Surrogate-model predictions

Q: What does estimated r²SCAN+rVV10 give for the PtSb(10-11)/MgF2(100) interface (remark: this method failed a lab check: work of separation)?
A: The work of separation (WoS) is 0.36 J m⁻².

Task: estimate the estimated r²SCAN+rVV10 result for Pm-3m NdHg(110) on Fm-3m ScB12(110).
Answer: work of separation (WoS) 3.19 J m⁻²

Task: estimate the estimated r²SCAN+rVV10 result for the CrB4(100)/ZnSnSb2(100) interface (remark: this method failed a lab check: work of separation).
Answer: work of separation (WoS) 2.37 J m⁻²

Q: What does estimated r²SCAN+rVV10 give for the Pt2Ge3(201)/TlI(111) interface (remark: this method failed a lab check: work of separation)?
A: The work of separation (WoS) is 0.61 J m⁻².

Task: estimate the estimated r²SCAN+rVV10 result for Pm-3m HoHg(111) on R-3m Bi4Se3(0001).
Answer: work of separation (WoS) 2.55 J m⁻²

Q: What does estimated r²SCAN+rVV10 give for the YPt3(100)/ScAs(100) interface?
A: The work of separation (WoS) is 2.72 J m⁻².

Q: What does estimated r²SCAN+rVV10 give for Hf(0001) bonded to Zr-terminated SrZrO3(101) (orthorhombic perovskite type) (remark: this method failed a lab check: a work of adhesion's change between two substrates)?
A: The interfacial cleavage energy is 2.03 J m⁻².

Task: estimate the estimated r²SCAN+rVV10 result for the AlF3(10-14)/cubic C(110) interface.
Answer: work of separation (WoS) 0.32 J m⁻²